# A fitted model's guesses for possibly hypothetical materials (not first-principles results)

## La3Hf on amorphous SiO2
ML-r²SCAN results
remark: a learned potential made the glass; this method failed a lab check
eWF: 3.13 eV

## film of Ti3Zr on a-HfSiO4, interfacial oxygen 7 nm⁻²
ML-r²SCAN results
remark: a learned potential made the glass; this method failed a lab check
eWF: 3.97 eV

## Be3Sb on amorphous SiO2
ML-r²SCAN results
remark: a learned potential made the glass; this method failed a lab check
eWF: 3.89 eV

## film of crystalline Ni3TaN4 on a-HfSiO4
ML-r²SCAN results
remark: a learned potential made the glass; this method failed a lab check
eWF: 4.53 eV

## film of AuSr on a-ZrO2, interfacial oxygen 7 nm⁻²
ML-r²SCAN results
remark: a learned potential made the glass; this method failed a lab check
eWF: 3.96 eV

## film of crystalline TaZrN2 on a-Al2O3, interfacial oxygen 4.5 nm⁻²
ML-r²SCAN results
remark: a learned potential made the glass; this method failed a lab check
eWF: 4.60 eV

## film of BaSi on a-Al2O3
ML-r²SCAN results
remark: a learned potential made the glass; this method failed a lab check
eWF: 3.26 eV

## Ga3Y on amorphous HfO2 with 7 O/nm² between them
ML-r²SCAN results
remark: a learned potential made the glass; this method failed a lab check
eWF: 3.88 eV

## crystalline Zr3AlN4 on amorphous Al2O3
ML-r²SCAN results
remark: a learned potential made the glass; this method failed a lab check
eWF: 3.95 eV

## film of crystalline Nb3ZrN4 on a-ZrO2
ML-r²SCAN results
remark: a learned potential made the glass; this method failed a lab check
eWF: 3.58 eV

## Be3Hf on amorphous ZrO2 with 4.5 O/nm² between them
ML-r²SCAN results
remark: a learned potential made the glass; this method failed a lab check
eWF: 3.63 eV

## film of crystalline Ti3ZrN4 on a-HfSiO4
ML-r²SCAN results
remark: a learned potential made the glass; this method failed a lab check
eWF: 3.84 eV